Compound & Symmetry & Method & Result \\
\hline
SeS2Cl6 & P21 & ML-r2SCAN+rVV10 & vibrational Helmholtz free energy at 200 K 5 meV per atom \\
CsAcMo2O8 & P-3m1 & ML-DFT (r2SCAN) & electron density-of-states effective mass 4 m₀ \\
Rb4GeS4 & Cc & ML-r2SCAN + SOC & valence-band spin-splitting coefficient α 0.073 eV Å \\
KNaV2O6 & C2/c & ML-DFT (r2SCAN) & frequency of the uppermost LO branch as q → 0 1039 cm⁻¹ \\